melt-quenched amorphous 44.7HfO2-43.6SiO2-11.7Y2O3 (mol%) | ML-HSE (remark: a learned potential made the glass) | estimated gap with tail states 5.52 eV
melt-quenched amorphous Si29Ge15Ga8Te48 | ML-r²SCAN+D3 (remark: a learned potential made the glass) | estimated gap without tail states 1.21 eV
amorphous Ga24Se38Te38 | ML-r²SCAN+D3 (remark: a learned potential made the glass) | estimated gap without tail states 1.11 eV
amorphous As66La34 oxynitride with 29% N | ML-HSE (remark: a learned potential made the glass) | estimated gap with tail states 3.64 eV
melt-quenched amorphous 71.9SiO2-12.4Ta2O5-15.7MgO (mol%) | ML-HSE (remark: a learned potential made the glass) | estimated gap with tail states 5.02 eV
amorphous Ge28As14Te39Se19 | ML-r²SCAN+D3 (remark: a learned potential made the glass) | estimated gap without tail states 1.10 eV
amorphous Mg50Se50 oxide | ML-r²SCAN (remark: a learned potential made the glass) | estimated gap with tail states 3.35 eV
amorphous Si0.84Ti0.16OxNy (N/(N+O) = 0.09) | ML-HSE (remark: a learned potential made the glass) | estimated gap with tail states 3.78 eV
amorphous Si43Sc23Mg22Ti12 oxide | ML-HSE (remark: a learned potential made the glass) | estimated gap with tail states 4.70 eV
melt-quenched amorphous 70Al2O3-30Y2O3 (mol%) | ML-HSE (remark: a learned potential made the glass) | estimated gap with tail states 5.23 eV
amorphous As69Ta31 oxynitride with 9% N | ML-r²SCAN (remark: a learned potential made the glass) | estimated gap with tail states 2.89 eV
melt-quenched amorphous Ge9As7Se62Te22 | ML-r²SCAN+D3 (remark: a learned potential made the glass) | estimated gap without tail states 1.36 eV
melt-quenched amorphous Ga26Ge19As11Te34Se10 | ML-r²SCAN+D3 (remark: a learned potential made the glass) | estimated gap without tail states 1.32 eV
amorphous As83Sc17 oxide | ML-r²SCAN (remark: a learned potential made the glass) | estimated gap with tail states 3.41 eV
melt-quenched amorphous As19Ga5Ge8S49Se19 | ML-HSE (remark: a learned potential made the glass) | estimated gap without tail states 2.54 eV
melt-quenched amorphous 63TiO2-21.2Ta2O5-15.8SiO2 (mol%) | ML-r²SCAN (remark: a learned potential made the glass) | estimated gap with tail states 3.07 eV